formula & theory & interface energy [J/m²] \\
\hline
YRh on ZnO(0001) & ML-DFT (r2SCAN) & -2.61 \\
YRh on CdZnTe2(001) & ML-DFT (r2SCAN) & -0.27 \\
ScIr/6H-SiC (0001) Schottky junction & ML-DFT (r2SCAN) & 1.69 \\
YCu$_2$/GaSb (001) Schottky junction & ML-DFT (r2SCAN) & -0.59 \\